Task: estimate the ML-r²SCAN result for the (110) surface of CoVTh2 (P4/mmm).
Answer: work function 3.19 eV

Task: estimate the ML-r²SCAN+rVV10 result for the (01-1) surface of BaMn13CoGe3 (P-1).
Answer: work function 3.46 eV